Estimates, from a fitted model

# ML-estimated volume modulus [GPa]; ML-estimated volume per atom [Å³]; ML-estimated temperature of fusion [kelvins]; ML-estimated highest phonon frequency [cm⁻¹]; ML-estimated Debye characteristic temperature [kelvins]
NdDy2BiO6 | 125, 15.07, 2036, 624, 343
Gd2N3 | 131, 14.64, 1796, 827, 362
Cs0.04Na0.96Cl | 24.5, 23.2, 1031, 177, 298
GdZrAs (space group No. 139) | 82, 22.8, 2198, 219, 272
CsMnI3O2 | 13.3, 34.7, 734, 638, 114
Au2Pt2O7 | 140, 12.23, 1174, 667, 289
Al2Mo3S12 | 16.5, 24.0, 916, 590, 228
CeMg2 | 37.7, 28.0, 1048, 243, 244
BaTe6 | 20.4, 36.0, 822, 158, 143
Mg(FeAs3)4 | 120, 16.69, 1238, 349, 412
SrAs2 | 41.6, 25.9, 1307, 232, 243
Sn0.94Fe0.06Se | 35.8, 26.5, 965, 174, 192
K0.2Na1.8O (space group Fm-3m) | 49.4, 14.94, 1186, 350, 458
YbFe4P12 | 150, 13.77, 1554, 509, 633
Cr6SnAs3S14 | 54, 19.12, 1269, 422, 319
Se3Sn6.72Te0.28 | 39.6, 27.6, 746, 166, 180
LaO(BrO3) | 67, 15.50, 1126, 774, 318
ErGa4Mg | 69, 19.13, 1127, 260, 314
Li0.05Eu0.95B6 | 142, 10.44, 2527, 1272, 628
CsCuMg2F7 | 52, 13.81, 1253, 632, 376
ReRuNiMn | 243, 12.98, 1796, 254, 426
AlSb12Ru4 (space group Im-3) | 102, 22.9, 1269, 289, 274
LuHO2 | 106, 10.62, 1680, 2387, 373
MnCoSe | 79, 15.83, 1289, 278, 278